{"compound": "Pd6GaSn", "space_group": "P4/mmm", "method": "ML-r2SCAN", "reflectivity (550 nm) [%]": 67.0}
{"compound": "CoFeScSi", "space_group": "P4/mmm", "method": "ML-r2SCAN", "reflectivity (550 nm) [%]": 50.1}
{"compound": "Y5CuIr4", "space_group": "P4/mmm", "method": "ML-r2SCAN", "reflectivity (550 nm) [%]": 49.3}
{"compound": "AsLa12Sn3", "space_group": "Pmmm", "method": "ML-r2SCAN", "reflectivity (550 nm) [%]": 57.3}
{"compound": "Cu2Hf3N", "space_group": "Cmmm", "method": "ML-r2SCAN", "reflectivity (550 nm) [%]": 51.0}
{"compound": "Cu4Pt4Rh", "space_group": "I4/mmm", "method": "ML-r2SCAN", "reflectivity (550 nm) [%]": 67.8}
{"compound": "La4Pt3", "space_group": "I4/mmm", "method": "ML-r2SCAN", "reflectivity (550 nm) [%]": 56.1}
{"compound": "Ga2Pt2Rh3Ti", "space_group": "P-4m2", "method": "ML-r2SCAN", "reflectivity (550 nm) [%]": 55.6}
{"compound": "Sc10Co2AsPIr2", "space_group": "I4/mcm", "method": "ML-r2SCAN", "reflectivity (550 nm) [%]": 46.9}
{"compound": "ScIr3Zn2", "space_group": "P4/mmm", "method": "ML-r2SCAN", "reflectivity (550 nm) [%]": 48.6}
{"compound": "Y6SnGe2O3", "space_group": "C2/m", "method": "ML-r2SCAN+rVV10", "reflectivity (550 nm) [%]": 40.3}
{"compound": "Ag8Al2Zn", "space_group": "C2/m", "method": "ML-r2SCAN", "reflectivity (550 nm) [%]": 69.1}
{"compound": "LaAl14H3Pd10", "space_group": "P21/m", "method": "ML-r2SCAN", "reflectivity (550 nm) [%]": 48.6}
{"compound": "NiPt3", "space_group": "Pmmm", "method": "ML-r2SCAN", "reflectivity (550 nm) [%]": 71.7}
{"compound": "IrLaSb", "space_group": "I4_1md", "method": "ML-r2SCAN+rVV10", "reflectivity (550 nm) [%]": 46.1}
{"compound": "AgAl3Ge4La2", "space_group": "P-4m2", "method": "ML-r2SCAN", "reflectivity (550 nm) [%]": 57.5}